Predictions of a model fitted to DFT for real and hypothetical materials (not calculations).

crystal  symmetry  functional  interband ε2 (3 eV)
bismuth tin telluride Bi2Sn3Te6  R3m  ML-r2SCAN+rVV10  18.2
BaPt6Gd  C2/m  ML-r2SCAN  13.4
Mo5Ir4Pd6Au10  P-6m2  ML-r2SCAN  16.8
iron carbide Fe4C  Pm-3m  ML-r2SCAN  14.4